According to ML-DD-RSH-CAM, Te vacancy in SrCuTeF [P4/nmm] (remark: further charges may be stable) has a charge-state transition level (0/−) under the CBM of 0.92 eV. According to ML-r2SCAN, monoclinic Ba2GaTaO6 [C2/m, no. 12] has an energy separation to the next conduction band of 0.07 eV. At the ML-r2SCAN level, Ho6CrCoIr [F-43m] shows an elastic constant C44 of 31.0 GPa. At the ML-r2SCAN+rVV10 and r2SCAN level, K2NaDyCl6 [C2/c] shows an absolute infrared intensity of the most intense band of 247 km/mol.